Within ML-vdW-DF-cx, InTiSe4 (space group C2/m) is found to have an energy of formation of -0.70 eV per atom.